FeTi₅Sb₃ (10-10) [P6₃/mcm] / ML-r2SCAN / specific surface energy 1.04 J/m2